Output of a DFT surrogate for materials that may not exist.

When the Mo3Pb/a-SiO2 interface is calculated with ML-r2SCAN (remark: a learned potential made the glass; this method failed a lab check), the effective work function is 4.2 eV. We ran ML-r2SCAN on melt-quenched amorphous GeAsTeSe (atomic ratio Ge:As:Te:Se = 9:21:48:22) (remark: a learned potential made the glass) and found that its static dielectric constant is 20. We ran ML-r2SCAN on magnesium hafnium tantalum nitride (MgHfTa2N4) [Pmma] and found that its G-modulus is 218 GPa. We ran ML-r2SCAN+rVV10 on a neutral lithium monovacancy in yttrium lithium telluride (YLiTe2) [R-3m] (Li-rich conditions) and found that its E_form is 2.3 eV. We ran ML-r2SCAN+rVV10 with HSE06 band edges on Fm-3m Pd(100) on P-3m1 Ge2Sb2Te5(0001) (remark: this method failed a lab check) and found that its electron injection barrier is 0.2 eV. When thorium osmium selenide (Th4OsSe3) [P2/c] is calculated with ML-r2SCAN+rVV10, the estimated Eg is 0.0 eV. When Ag3Zn2F7 [I4/mmm] is calculated with ML-HSE06, the high-frequency relative permittivity is 2.7. We ran ML-r2SCAN+rVV10 on Nd3Tm3Al2S6O6 [C2/c] (remark: 4f levels left out) and found that its estimated Eg is 2.8 eV. We ran ML-r2SCAN+rVV10 on copper telluride (Cu2Te3) [R-3m] and found that its formation energy per atom is 0.0 eV per atom. When SrMgNi(PO4)2 [P-1] (calculated at 300 K) is calculated with ML-r2SCAN+U, the phonon thermal conductivity of the isotopically pure crystal is 2.8 W/(m·K). We ran ML-r2SCAN on a film of GdB6 on BeTe(001) and found that its interfacial energy σ is 0.6 J m-2. We ran ML-r2SCAN+rVV10 on melt-quenched amorphous Sn23.4Ge7.4Ga3O66.2 (remark: a learned potential made the glass) and found that its E-modulus is 113 GPa. We ran ML-r2SCAN on a single Ge ↔ V site swap in V13GeAsP9 [P1] (charge: 0) and found that its close anti-site pair energy is 3.2 eV. We ran ML-r2SCAN on dilute-limit Ta incorporation in Ti [P63/mmc] and found that its dissolution energy from the elemental solute is 0.3 eV. When an oxygen monovacancy in lithium gallium ruthenium oxide (Li4GaRuO6) [C2] is calculated with ML-HSE06 (remark: further charges may be stable), the (0/1+) CTL above the VBM is 2.1 eV. When C21H44LiS3Si2 [P1] is calculated with ML-r2SCAN+rVV10, the formation energy per atom is -0.2 eV per atom. We ran ML-r2SCAN on a (101)-oriented surface of Ti2NC [Cmcm] and found that its WF is 3.4 eV. When the (011) surface of C14H14N12O6Zn [P-1] is calculated with ML-r2SCAN+U, the valence band maximum below the vacuum level is 6.8 eV. When melt-quenched amorphous Al–B–O–N (33.7 at.% Al, 10.1 at.% B, 37.1 at.% O and 19.1 at.% N) is calculated with ML-r2SCAN+rVV10 (remark: a learned potential made the glass), the density ρ is 2.9 g/cm3. When Lu2YC [P-3m1] is calculated with ML-r2SCAN, the G-modulus is 36 GPa. We ran ML-r2SCAN on intermetallic Zr2OsSn [P4/mmm] and found that its unscreened plasma frequency is 4.0 eV. We ran ML-r2SCAN on amorphous Al54Li36Hf10 oxide (remark: a learned potential made the glass) and found that its static dielectric constant is 9. When AsS2F [Cc] is calculated with ML-r2SCAN+rVV10, the G-modulus is 8 GPa. When lead nickel molybdenum oxide (Pb7Ni8MoO16) [C2/m] is calculated with ML-r2SCAN+U, the estimated Eg is 0.6 eV. When hafnium gallium carbide (Hf3GaC4) [Pmmm] is calculated with ML-r2SCAN, the G-modulus is 149 GPa. We ran ML-r2SCAN on SnGe2S6 [R3] and found that its electronic dielectric permittivity εel (r2SCAN meta-GGA) is 5.9. We ran ML-r2SCAN+rVV10 on B3 LiCl and found that its G-modulus is 9 GPa. When the BaSi3/a-ZrO2 interface, interfacial oxygen 2 nm⁻² is calculated with ML-r2SCAN (remark: a learned potential made the glass; this method failed a lab check), the effective work function is 3.6 eV. When L12 Ni3Si(110) deposited on hexagonal GaN(11-20) is calculated with ML-r2SCAN+rVV10 with HSE06 band edges (remark: this method failed a lab check), the electron injection barrier is 1.3 eV. When magnesium cobalt carbide (MgCo2C2) [I4/mmm] is calculated with ML-HSE06, the estimated Eg is 0.0 eV. When magnesium tantalum oxide (MgTa2O6) [I41/amd] is calculated with ML-HSE06, the estimated Eg is 4.3 eV. When a (110)-oriented surface of cerium ruthenium hydride (CeRuH5) [Immm] is calculated with ML-r2SCAN, the WF is 3.1 eV.